Estimates for ideal, clean interfaces

Crystal & Theory & Remark & Work of interfacial separation [J m⁻²] \\
\hline
Ga(111)/NdZn(110) interface & surrogate r²SCAN+rVV10 & - & 2.2 \\
Ti₂AlN(0001)/Ba₄As₂O(101) interface & surrogate r²SCAN+rVV10 & this method failed a lab check: work of separation & 1.7 \\
IrO₂(110)/KLaTe₂(01-12) interface & surrogate r²SCAN+rVV10 & this method failed a lab check: work of separation & 1.9 \\
Pm-3m TiRe(110) on I4/mmm TaNi2(110) & surrogate r²SCAN+rVV10 & - & 5.2 \\
ScB₁₂(110)/ZrGe(010) interface & surrogate r²SCAN+rVV10 & - & 3.3 \\
FeB(001)/K₂Pt(110) interface & surrogate r²SCAN+rVV10 & this method failed a lab check: work of separation & 1.5 \\
Cu₃Al(001)/PdSi(101) interface & surrogate r²SCAN+rVV10 & - & 2.9 \\
Nb₃Au(100)/Rb₂CaH₄(001) interface & surrogate r²SCAN+rVV10 & this method failed a lab check: work of separation & 0.9 \\